Machine-learning estimates (not simulated directly):

| Formula | Functional | Interfacial energy γ [J m-2] |
|---|---|---|
| YZn₃/AlGaN₂(0001̄) | ML-r2SCAN | 0.70 |
| Ta3B4 on AlGaSb2(001) | ML-r2SCAN | 1.54 |
| NbSn₂/3C-SiC(100) | ML-r2SCAN | 2.12 |
| Zr₅Si₃/c-BN(110) | ML-r2SCAN | 3.21 |
| CuZn/diamond(100) | ML-r2SCAN | 4.22 |
| YGa₂/CdTe(110) | ML-r2SCAN | 0.19 |
| YGe/H-terminated diamond(111) | ML-r2SCAN | 0.02 |
| HfMo₂/β-Ga₂O₃(100) | ML-r2SCAN | -2.52 |
| TiNi/Cd₂SeTe(001) | ML-r2SCAN | 0.16 |
| V₃Ge/CdSe(0001̄) | ML-r2SCAN | 0.57 |
| Lu on CdTe(110) | ML-r2SCAN | -1.63 |
| Hf2Ni on Si(001) | ML-r2SCAN | -0.25 |
| NiSi₂/InGaP₂(110) | ML-r2SCAN | 0.84 |
| CuTe/CdSe(101̄0) | ML-r2SCAN | 0.41 |
| WN on β-Ga2O3(010) | ML-r2SCAN | -0.71 |
| YAu on ZnSe(110) | ML-r2SCAN | -1.07 |